A fitted model's guesses for possibly hypothetical materials.

With ML-r2SCAN shifted to the HSE06 gap, we obtain for Ba3SeO6 in R-3, #148 a Abbe number of 41. With ML-r2SCAN shifted to the HSE06 gap, we obtain for BaLaZnRuO6 in P1 a Abbe number of 10. Calculations on BeH2 (beryllium hydride) in Ibam, #72 with ML-r2SCAN shifted to the HSE06 gap yield a Abbe number of 42. With ML-r2SCAN+rVV10 shifted to the HSE06 gap, we obtain for IrTcO4Cl in C2/m, #12 a Abbe number of 6.2.